Machine-learning estimates, not calculations

[ML-predicted HSE06] HfZrO4 (Pc), P_Zr-Zn_Hf pair, an ordered alloy (remark: shallow levels aren't counted): energy of the +1/-1 transition above the valence band top = 1.14 eV
[ML-predicted HSE06] wurtzite GaN (P63mc), Be_Ga-N_i pair (remark: shallow levels aren't counted): transition level for +2/+1 relative to the VBM = 0.87 eV
[ML-HSE06] zinc-blende SiGe (F-43m), complex of Cr on the Ge site and Se on the Ge site, an ordered alloy (remark: shallow levels aren't counted): transition level above valence band (+2/+1) = 0.65 eV
[surrogate r2SCAN] polar orthorhombic HfO2, interstitial Ni atom in charge state +1: migration enthalpy = 1.66 eV
[ML-estimated HSE06] β-Ga2O3, Si_Ga-Fe_i pair: complex binding energy, Si_Ga(+1) + Fe_i(+1) → Si_Ga–Fe_i(+2) = -0.51 eV
[ML-estimated HSE06] fluorite CeO2, one As atom in place of a host O atom and an interstitial Fe atom on neighbouring sites (remark: shallow levels aren't counted): ε(+7/+5) referenced to the valence band edge = 1.15 eV
[ML-predicted HSE06] diamond cubic Si (Fd-3m), Co_i-Co_i pair (remark: shallow levels aren't counted): ε(+2/+1) measured down from the conduction band edge = 0.5 eV
[ML-estimated HSE06] zinc-blende CdTe, single Ge atom replacing Cd and Si on the Cd sublattice side by side (remark: shallow levels aren't counted): thermodynamic charge transition level (+2/0) from the valence band = 1.33 eV
[surrogate r2SCAN] ZrO2, Ru atom at an interstitial site in the 0 charge state, monoclinic: migration barrier = 2.53 eV
[surrogate HSE06] tetragonal GeO2, extra H atom between lattice sites in the first coordination shell of Zn at a site normally held by Ge: Fermi-level-dependent binding energy at mid-gap = 1.33 eV
[ML-predicted HSE06] beta-Si3N4 (P63/m), Lu substituting for Si paired with the N vacancy (remark: shallow levels aren't counted): ε(0/-1) measured down from the conduction band edge = 2.47 eV
[surrogate HSE06] θ-Al2O3 (C2/m), Fe on Al's site next to interstitial N: binding energy when E_F lies at the valence band's top = -0.75 eV
[surrogate DFT-HSE06] wurtzite aluminum nitride, Li on the Al site complexed with a vanadium interstitial defect: binding energy Eb ((Li(Al)–vanadium(i))^-2 formed from Li(Al)^-2 + vanadium(i)^0, energy released on pairing) = 0.8 eV
[estimated HSE06] BN (F-43m), N_B substitution beside an Ag_B substitution (remark: shallow levels aren't counted): (+1/0) level measured from the valence band maximum = 1.13 eV
[ML-HSE06] InGaZnO4 (P2/m), Zr_Zn-Na_i complex, an ordered alloy: E_B (neutral) = -0.6 eV
[ML-estimated HSE06] germanium, S occupying one Ge site as a nearest neighbour of a single Te atom replacing Ge: equilibrium binding energy at the valence band's top = 0.72 eV
[estimated HSE06] zinc-blende GaSb, diffusing Mo interstitials carrying total charge +1: activation energy for migration = 1.08 eV
[estimated HSE06] quartz (SiO2) (P3221), substitutional Hf on the Si sublattice next to a Na_Si substitution: binding energy when E_F lies at mid-gap = 0.69 eV
[ML-predicted HSE06] YF3, S_F with a neighbouring V_F [0], orthorhombic: migration barrier = 1.19 eV
[ML-predicted HSE06] diamond (C), Mg on the C site next to interstitial Cr: binding energy (Fermi level at the conduction band's bottom) = 2.14 eV
[ML-predicted HSE06] zinc-blende InP (F-43m), nearest-neighbor pair of a vacant indium site and an Ag_In substitution: reaction energy gain for Ag_In(-2) + v_In(-2) → Ag_In–v_In(-4) = -0.73 eV
[estimated HSE06] rutile SnO2, Fe_Sn-Si_Sn pair: binding energy (positive if they attract) (Fe_Sn(+1) + Si_Sn(+1) → Fe_Sn–Si_Sn(+2)) = 0.24 eV
[ML-estimated HSE06] CuAu-type InGaAs2, Co_i interstitial beside Sc substituting for In, an ordered alloy (remark: shallow levels aren't counted): transition level for +2/+1 relative to the VBM = 0.04 eV
[estimated HSE06] hexagonal La2O3 (P-3m1), substitutional Re on the La site paired with Ga occupying one O site at nearest-neighbour distance: stabilization energy of the pair in Ga_O(-3) + Re_La(-2) → Ga_O–Re_La(-5) = 1.28 eV
[estimated HSE06] c-In2O3, extra F atom between lattice sites adjacent to the C_i defect: energy gain upon C_i(+3) + F_i(-1) → C_i–F_i(+2) = 1.41 eV
[estimated HSE06] alpha-SnO, Hf_Sn-S_O complex: binding energy (positive if they attract) (Fermi level at the valence band's top) = -0.04 eV
[ML-predicted r2SCAN] MgO (Fm-3m), Mn_int^0, rock-salt: kinetic barrier to long-range diffusion = 0.29 eV
[ML-estimated HSE06] TiO2 (P42/mnm), +2 state of diffusing W interstitials, rutile: migration enthalpy = 2.02 eV
[ML-HSE06] 4H-SiC (P63mc), Sb occupying one C site and the Si-on-C substitution side by side: binding energy of the complex formed via Sb_C(+2) + Si_C(+1) → Sb_C–Si_C(+3) = 0.09 eV
[surrogate HSE06] Si2N2O (Cmc21), Fe on Si's site next to I on O's site (remark: shallow levels aren't counted): transition level above valence band (+1/0) = 1.37 eV
[surrogate HSE06] fluorite CaF2, N at a F site next to N substituting for F (remark: shallow levels aren't counted): +4/+3 level, VBM-referenced = 1.19 eV